A fitted model's guesses for known or invented materials (not calculations)

With ML-DFT-r2SCAN, we obtain for tetragonal Rb2K(CO3)2 (I4/mmm) (remark: without LO-TO splitting) a highest-frequency Γ mode without LO–TO splitting of 1393 1/cm.

With ML-DFT-r2SCAN, we obtain for triclinic Ta4Ti9BP4 (P1) (remark: without LO-TO splitting) a highest-frequency Γ mode without LO–TO splitting of 521 1/cm.

With ML-DFT-r2SCAN, we obtain for RaH2 (Pnma) (remark: without LO-TO splitting) a highest-frequency Γ mode without LO–TO splitting of 1008 1/cm.

Calculations on monoclinic Sr2Tl(BO3)2 (C2/m) with ML-DFT-r2SCAN (remark: without LO-TO splitting) yield a highest-frequency Γ mode without LO–TO splitting of 1296 1/cm.

With ML-DFT-r2SCAN, we obtain for NiAl3 (Pnma) (remark: without LO-TO splitting) a highest-frequency Γ mode without LO–TO splitting of 410 1/cm.

With ML-HSEsol, we obtain for monoclinic Sr2Y2Se5 (P2_1/m) (remark: without LO-TO splitting) a highest-frequency Γ mode without LO–TO splitting of 225 1/cm.

With ML-DFT-r2SCAN, we obtain for tetragonal CdAg2HfF8 (I-4) (remark: without LO-TO splitting) a highest-frequency Γ mode without LO–TO splitting of 503 1/cm.

Calculations on monoclinic MgVSi2O6 (P2_1/c) with ML-r²SCAN+U (remark: without LO-TO splitting) yield a highest-frequency Γ mode without LO–TO splitting of 1080 1/cm.

With ML-DFT-r2SCAN, we obtain for rhombohedral Tl2PaTe3O12 (R-3m) (remark: without LO-TO splitting) a highest-frequency Γ mode without LO–TO splitting of 767 1/cm.

With ML-r²SCAN+U, we obtain for monoclinic GeMo2O5 (C2/c) (remark: without LO-TO splitting) a highest-frequency Γ mode without LO–TO splitting of 788 1/cm.

Calculations on trigonal CaBe2As2 (P-3m1) with ML-r²SCANh (remark: without LO-TO splitting) yield a highest-frequency Γ mode without LO–TO splitting of 485 1/cm.

Calculations on monoclinic BaBeSb2P2 (C2/c) with ML-HSEsol (remark: without LO-TO splitting) yield a highest-frequency Γ mode without LO–TO splitting of 584 1/cm.